Q: What does ML-r²SCAN give for Mo1 Ta2 V4 [#166]?
A: The minimum plasma energy ħω_p is 3.02 eV.

Task: estimate the ML-r²SCAN result for Ag14 In3 Ir7 Sn6 [#82].
Answer: minimum plasma energy ħω_p 2.53 eV

Q: What does ML-r²SCAN give for Sm1 Ti2 [#63]?
A: The minimum plasma energy ħω_p is 1.52 eV.

Q: What does ML-r²SCAN give for Al12 Be8 Ga15 Ge5 Na10 [#115]?
A: The minimum plasma energy ħω_p is 1.14 eV.

Task: estimate the ML-r²SCAN result for Ca2 Ge4 Pt3 Zn1 [#115].
Answer: minimum plasma energy ħω_p 4.12 eV

Q: What does ML-r²SCAN give for EuH2 [P63/mmc]?
A: The minimum plasma energy ħω_p is 0.60 eV.

Task: estimate the ML-r²SCAN result for Pd2 Rh1 W1 [#123].
Answer: minimum plasma energy ħω_p 4.84 eV

Q: What does ML-r²SCAN give for Ga1 Ir1 Mn1 Pd1 [#119]?
A: The minimum plasma energy ħω_p is 2.51 eV.

Q: What does ML-r²SCAN give for Ba1 Mg2 Sn2 [#139]?
A: The minimum plasma energy ħω_p is 1.66 eV.

Q: What does ML-r²SCAN give for Al1 Ni4 Si3 [#6]?
A: The minimum plasma energy ħω_p is 4.33 eV.

Task: estimate the ML-r²SCAN result for As1 La2 Rh2 [#15].
Answer: minimum plasma energy ħω_p 1.65 eV

Task: estimate the ML-r²SCAN result for Ti4 Zn5 [#139].
Answer: minimum plasma energy ħω_p 2.07 eV

Task: estimate the ML-r²SCAN result for Ni4 Pd3 Pt5 [#164].
Answer: minimum plasma energy ħω_p 3.60 eV

Q: What does ML-r²SCAN give for Co2 Cu2 Pt5 [#160]?
A: The minimum plasma energy ħω_p is 3.66 eV.

Q: What does ML-r²SCAN give for Al3 Hf12 Sn1 [#47]?
A: The minimum plasma energy ħω_p is 2.81 eV.

Task: estimate the ML-r²SCAN result for Ca1 La1 Pt1 Zn2 [#107].
Answer: minimum plasma energy ħω_p 3.50 eV